Learned estimates of DFT results for materials that may not exist (not calculations):

Task: estimate the ML-HSE result for amorphous Ge43S46Te11 (remark: a learned potential made the glass).
Answer: estimated E$_{gap}$ (excl. tail states) 2.06 eV